# Surrogate-model predictions for materials that may not exist (not calculations)

ML-r²SCAN shifted to the HSE06 gap run on triclinic lutetium(III) chloride (LuCl₃) (P-1) finished: birefringence at 589 nm = 0.041
ML-r²SCAN with HSE06 band edges run on tetragonal lanthanum copper oxysulfide (LaCuOS) (P4/nmm), H interstitial (Hᵢ), at the allowed chemical potentials that minimize its formation energy (remark: further charges may be stable) finished: formation energy with Fermi level at valence band top (charge 0) = 2.57 eV
ML-r²SCAN run on tetragonal Mn₂FeCuC₂ (manganese iron copper carbide) (P-4m2) finished: spin polarisation of current = 11 %
ML-r²SCAN run on W3ReGe8 (P4/mmm) finished: density = 12.0 g/cm³
ML-r²SCAN+rVV10 shifted to the HSE06 gap run on Sr3CaSe4 (Pmm2) finished: estimated onset above band gap = 0.515 eV
ML-r²SCAN shifted to the HSE06 gap run on tetragonal Cs₄Sr₃F₁₀ (cesium strontium fluoride) (I4/mmm) finished: birefringence at long wavelengths = 0.0017
ML-r²SCAN run on hexagonal Li₈Cr₆Rh₂N₉ (lithium chromium rhodium nitride) (P6₃/mmc) finished: absorption of a small sphere in water (400 to 700 nm) = 16.8 μm²/μm³
ML-r²SCAN run on Ca3C3Te (C2221) finished: highest phonon frequency = 1722 cm-1